Estimates for ideal, clean interfaces

Task: estimate the ML-predicted r²SCAN+rVV10 result for Cu3Au(110) on top of ZnSnF6(01-12) (remark: this method failed a lab check: work of separation).
Answer: ideal work of separation (W_sep) 0.6 J m-2

Q: What does ML-predicted r²SCAN+rVV10 give for SnSe2(0001) on top of tetragonal BaTiO3(100)?
A: The ideal work of separation (W_sep) is 0.5 J m-2.

Task: estimate the ML-predicted r²SCAN+rVV10 result for Nb4N5(001) on top of NdTe(100).
Answer: ideal work of separation (W_sep) 1.5 J m-2

Task: estimate the ML-predicted r²SCAN+rVV10 result for CoSn2(100) on top of hexagonal GaN(10-10) (remark: this method failed a lab check: work of separation).
Answer: ideal work of separation (W_sep) 1.2 J m-2

Q: What does ML-predicted r²SCAN+rVV10 give for InSb(100) on top of GaP(110)?
A: The ideal work of separation (W_sep) is 0.7 J m-2.

Q: What does ML-predicted r²SCAN+rVV10 give for Mo5Ge3(100) on top of MnS(100) (remark: this method failed a lab check: work of separation)?
A: The ideal work of separation (W_sep) is 1.5 J m-2.

Task: estimate the ML-predicted r²SCAN+rVV10 result for B6O(01-12) on top of SrO(100).
Answer: ideal work of separation (W_sep) 1.7 J m-2

Q: What does ML-predicted r²SCAN+rVV10 give for Zr3AlN(001) on top of MgH2(110) (remark: this method failed a lab check: work of separation)?
A: The ideal work of separation (W_sep) is 1.9 J m-2.